Surrogate-model predictions

ML-r2SCAN+rVV10 run on tetragonal Sr2Nb5O9 (001) on an orthorhombic Rb2P3 (111) substrate (remark: this method failed a lab check: work of separation) finished: work of interfacial separation = 0.63 J/m²
ML-r2SCAN+rVV10 run on CsCl-type PrHg (110) on an orthorhombic Ni3B (011) substrate finished: work of interfacial separation = 3.37 J/m²
ML-r2SCAN+rVV10 run on CsCl-type TbZn (100) on a tetragonal SnO2 (100) substrate (remark: this method failed a lab check: work of separation) finished: work of interfacial separation = 4.74 J/m²
ML-r2SCAN+rVV10 run on hexagonal Ta5N6 (0001) on a trigonal V6C5 (0001) substrate finished: work of interfacial separation = 3.45 J/m²
ML-r2SCAN+rVV10 run on hexagonal perovskite Ba5Nb4O15 (0001) on a rhombohedral NaNO3 (10-11) substrate finished: work of interfacial separation = 0.58 J/m²
ML-r2SCAN+rVV10 run on monoclinic TaAs2 (10-1) on a tetragonal Sn (101) substrate finished: work of interfacial separation = 1.13 J/m²
ML-r2SCAN+rVV10 run on fcc Cu (111) on a hexagonal TaB2 (10-11) substrate finished: work of interfacial separation = 3.19 J/m²
ML-r2SCAN+rVV10 run on orthorhombic Sr2Ta2O7 (010) on an orthorhombic LaFeO3 (100) substrate finished: work of interfacial separation = 1.2 J/m²